Estimated by a model fitted to DFT

Within ML-predicted r²SCAN+rVV10, Pm-3m CuAu3(100) on Pm-3m MgAu(111) is found to have a work of separation of 2.68 J/m².
Tl(0001) on YB2(10−11) (aluminium diboride structure) was studied in ML-predicted r²SCAN+rVV10 (remark: this method has passed no lab check, and failed one on pairs that react), where its work of separation equals 1.47 J/m².
a tetragonal Ta3B2(111)/orthorhombic PtGe(101) junction was studied in ML-predicted r²SCAN+rVV10, where its work of separation equals 3.89 J/m².
Within ML-predicted r²SCAN+rVV10, Pnma Cr3C2(001) on I4/mmm Sr2TiO4(001) (remark: this method failed a lab check: work of separation) is found to have a work of separation of 1.34 J/m².